Crystal  Method  Remark  Predicted Tauc gap [eV]
amorphous Cr49Zn30Ge21 oxide  ML-r²SCAN with HSE06's shift  a learned potential made the glass; this method failed a lab check  3.78
melt-quenched amorphous Mg0.8Ta0.16W0.04O1.32  ML-r²SCAN with HSE06's shift  a learned potential made the glass; this method failed a lab check  4.71
amorphous Al60Zn40 oxide  ML-r²SCAN with HSE06's shift  a learned potential made the glass; this method failed a lab check  3.85
melt-quenched amorphous Si0.53Mg0.37Al0.1O1.58  ML-r²SCAN with HSE06's shift  a learned potential made the glass; this method failed a lab check  6.03
melt-quenched amorphous Al0.8Nb0.2O1.7  ML-r²SCAN with HSE06's shift  a learned potential made the glass; this method failed a lab check  4.45
amorphous Au52Si33Zr15 oxide  ML-r²SCAN with HSE06's shift  a learned potential made the glass; this method failed a lab check  3.66
melt-quenched amorphous SiHfOxNy (Si:Hf = 96:4, O:N = 66:34)  ML-r²SCAN with HSE06's shift  a learned potential made the glass; this method failed a lab check  4.84
melt-quenched amorphous Ge11Si16Te73  ML-r²SCAN with HSE06's shift  a learned potential made the glass; this method failed a lab check  0.77
amorphous Zn56Zr28Bi16 oxide  ML-r²SCAN with HSE06's shift  a learned potential made the glass; this method failed a lab check  3.60
melt-quenched amorphous SiZnAlOxNy (Si:Zn:Al = 47:44:9, O:N = 50:50)  ML-r²SCAN with HSE06's shift  a learned potential made the glass; this method failed a lab check  3.60
amorphous Si54B29Fe17 oxide  ML-r²SCAN with HSE06's shift  a learned potential made the glass; this method failed a lab check  5.20
melt-quenched amorphous Ti–Ta–Zr–O (24 at.% Ti, 5.2 at.% Ta, 3.2 at.% Zr and 67.5 at.% O)  ML-r²SCAN with HSE06's shift  a learned potential made the glass; this method failed a lab check  4.10
melt-quenched amorphous Ge4Se96  ML-r²SCAN with HSE06's shift  a learned potential made the glass; this method failed a lab check  1.51
melt-quenched amorphous Zr0.4Hf0.36Si0.12Al0.12O1.94  ML-r²SCAN with HSE06's shift  a learned potential made the glass; this method failed a lab check  5.36
melt-quenched amorphous Si0.41Hf0.25Zr0.23Y0.11O1.945  ML-r²SCAN with HSE06's shift  a learned potential made the glass; this method failed a lab check  5.66
melt-quenched amorphous Al0.62Zr0.25Lu0.13O1.625  ML-r²SCAN with HSE06's shift  a learned potential made the glass; this method failed a lab check  5.54
melt-quenched amorphous Te0.67Zr0.33O2  ML-r²SCAN with HSE06's shift  a learned potential made the glass; this method failed a lab check  3.74
melt-quenched amorphous Al0.61Ge0.39O1.695  ML-r²SCAN with HSE06's shift  a learned potential made the glass; this method failed a lab check  4.60
melt-quenched amorphous In41P28S13Te18  ML-r²SCAN with HSE06's shift  a learned potential made the glass; this method failed a lab check  0.78
melt-quenched amorphous Al0.6Ge0.4O1.7  ML-r²SCAN with HSE06's shift  a learned potential made the glass; this method failed a lab check  4.59
melt-quenched amorphous SiBaOxNy (Si:Ba = 71:29, O:N = 53:47)  ML-r²SCAN with HSE06's shift  a learned potential made the glass; this method failed a lab check  4.54
melt-quenched amorphous Al0.63Ti0.23Si0.14O1.685  ML-r²SCAN with HSE06's shift  a learned potential made the glass; this method failed a lab check  4.40
melt-quenched amorphous Mg0.32Ta0.29Si0.24Al0.15O1.75  ML-r²SCAN with HSE06's shift  a learned potential made the glass; this method failed a lab check  5.20
melt-quenched amorphous Nb0.83Si0.17O2.415  ML-r²SCAN with HSE06's shift  a learned potential made the glass; this method failed a lab check  4.24